Estimates for ideal, clean interfaces

crystal & functional & remark & interfacial work of separation [J/m²] \\
\hline
Pm-3m YAg(111) on Im-3m Ra(110) & surrogate r²SCAN+rVV10 & - & 1.24 \\
Pt3Sn (111) coating on Al-terminated Ti2AlC (0001) & surrogate r²SCAN+rVV10 & this method has passed no lab check, and failed one on pairs that react & 3.76 \\
Ti3InN (100) grown on SRO (010) & surrogate r²SCAN+rVV10 & - & 5.61 \\
potassium peroxide (010) grown on magnesium silicide (110) & surrogate r²SCAN+rVV10 & - & 0.36 \\
hafnium diboride (10-11) grown on PrMg2 (100) & surrogate r²SCAN+rVV10 & - & 2.73 \\
terbium oxytelluride (103) grown on InGaAs2 (112) [zincblende (110)] & surrogate r²SCAN+rVV10 & - & 0.72 \\
titanium aluminide (001) grown on Hf5Ge3 (0001) & surrogate r²SCAN+rVV10 & - & 3.71 \\
tantalum monoboride (001) grown on LiGa (100) & surrogate r²SCAN+rVV10 & - & 2.81 \\
ditantalum nitride (11-2-1) grown on niobium monoboride (111) & surrogate r²SCAN+rVV10 & - & 4.47 \\
arsenic (0001) grown on Ta2Ni (110) & surrogate r²SCAN+rVV10 & - & 3.26 \\
rhenium (0001) grown on Nb4N5 (001) & surrogate r²SCAN+rVV10 & - & 2.72 \\
niobium diselenide (0001) grown on sodium bromide (110) & surrogate r²SCAN+rVV10 & this method failed a lab check: work of separation & 0.24 \\
Pm-3m SrTl(110) on Fm-3m Rh(111) & surrogate r²SCAN+rVV10 & - & 2.84 \\
titanium monoboride (001) grown on Ba2PdF6 (100) & surrogate r²SCAN+rVV10 & this method failed a lab check: work of separation & 2.37 \\
Zr2InN (0001) grown on praseodymium hexaboride (111) & surrogate r²SCAN+rVV10 & - & 3.55 \\
ruthenium dioxide (101) grown on Ta5B6 (010) & surrogate r²SCAN+rVV10 & - & 3.71 \\
P-6m2 LiPd(10-10) on I-42m Cu2CdSnS4(001) & surrogate r²SCAN+rVV10 & this method failed a lab check: work of separation & 1.49 \\
LaNi2 (111) grown on tantalum (111) & surrogate r²SCAN+rVV10 & - & 3.42 \\
Pb(001) on MoO2(010) (tugarinovite structure) & surrogate r²SCAN+rVV10 & this method has passed no lab check, and failed one on pairs that react & 0.63 \\
Ce2N2Se (01-11) grown on tetragonal barium titanate (100) & surrogate r²SCAN+rVV10 & - & 1.7 \\
YIr2 (111) grown on MgSe2 (100) & surrogate r²SCAN+rVV10 & this method failed a lab check: work of separation & 3.18 \\
YRh2 (110) grown on cubic carbon (110) & surrogate r²SCAN+rVV10 & this method failed a lab check: work of separation & 4.46 \\
Fm-3m VN(100) on P63/mmc NbSe2(0001) & surrogate r²SCAN+rVV10 & - & 1.35 \\
barium orthotitanate (10-1) grown on cuprous oxide (110) & surrogate r²SCAN+rVV10 & - & 1.39 \\